According to ML-HSE06, the orthorhombic ordered Sr1.75Ca0.25GeWO6 (010) surface in Pccm (from the bulk band edges) has a conduction band minimum below the vacuum level of 2.10 eV. At the ML-r²SCAN+U level, the ilmenite CoMnO3 (2-1-13) surface (from the bulk band edges) shows a conduction band minimum below the vacuum level of 4.86 eV. According to ML-HSE06, the (100) surface of Zn2GeB2S7 in P-421m (from the bulk band edges) has a conduction band minimum below the vacuum level of 3.92 eV. According to ML-r2SCAN, the monoclinic Ba3MoN4 (001) surface in C2/c (from the bulk band edges) has a conduction band minimum below the vacuum level of 0.78 eV. According to ML-HSE06, the orthorhombic PtGeO4 (010) surface in Fdd2 (from the bulk band edges) has a conduction band minimum below the vacuum level of 6.33 eV. At the ML-r²SCAN+U level, the (100) surface of Sr3N2VO9 in C2/m (from the bulk band edges) shows a conduction band minimum below the vacuum level of 3.68 eV. At the ML-HSE06 level, the (010) surface of MgZnS2 in Cm (from the bulk band edges) shows a conduction band minimum below the vacuum level of 3.08 eV. At the ML-r2SCAN level, the orthorhombic AlF3 (101) surface in Pnma (from the bulk band edges) shows a conduction band minimum below the vacuum level of 3.34 eV. At the ML-r2SCAN level, the (110) surface of MgGa2GeN4 in I-42m (from the bulk band edges) shows a conduction band minimum below the vacuum level of 3.30 eV. At the ML-HSE06 level, the orthorhombic GeF2 (120) surface in Pnma (from the bulk band edges) shows a conduction band minimum below the vacuum level of 2.37 eV. According to ML-r2SCAN, the (100) surface of ZnSc2S4 in Fd-3m (from the bulk band edges) has a conduction band minimum below the vacuum level of 5.22 eV. At the ML-r²SCAN+rVV10 level, the orthorhombic Ba2SrAs4 (101) surface in Fdd2 (from the bulk band edges) shows a conduction band minimum below the vacuum level of 2.67 eV.